Note: every value here is a machine-learned estimate of the named method's result; none was calculated or measured. Some random noise has been added.

System: the vacancy-dopant cluster C3NV in germanium; functional: ML-estimated HSE06; total binding energy (fully separated minus clustered, neutral charge states throughout): 2.7 eV.
Within the ML-estimated HSE06 approximation, the defect-pair binding energy (all species neutral, positive for attraction) for the Cr-on-Ge substitution as a nearest neighbour of Cl at a site normally held by Ge in Ge takes the value about 1.8 eV.
Next is one W atom in an interstitial position adjacent to As substituting for O in BeO, where ML-estimated HSE06 puts the pair binding strength (energy by which the neutral pair lies below its separate neutral constituents) at 7.0 eV.
The ML-estimated HSE06 binding energy (energy released when two neutral defects form a neutral pair) for the 1NN complex of an extra Pd atom between lattice sites with substitutional H on the O site in HfO2 (Pca21) is 4.1 eV.
Property: dopant segregation energy; system: interstitial N at the interface that SiGe(110) forms with W (bcc) (remark: an idealized interface); ML-estimated r2SCAN value: -1.72 eV.
Entry for the C3SV complex in Ge: ML-estimated HSE06 total complex binding energy (summed formation energies of the neutral constituents minus that of the neutral cluster) = about 2.8 eV.
ML-estimated HSE06 neutral binding energy (referenced to the two isolated neutral defects, positive if pairing is favoured) for one Si atom in place of a host N atom and C at an interstitial site on neighbouring sites in bulk hexagonal BN: about 5.3 eV.
